# Surrogate-model predictions for materials that may not exist (not calculations)

La2Pt (Cmcm) by ML-r2SCAN meta-GGA -> ρλ figure of merit along the worst transport axis 20.4 ×10⁻¹⁶ Ω m²
LiZn<sub>4</sub>Fe<sub>11</sub>Si<sub>4</sub> (I4/mcm) by ML-r2SCAN meta-GGA -> ferromagnetic stabilization energy relative to the lowest competing magnetic order -3 meV per magnetic atom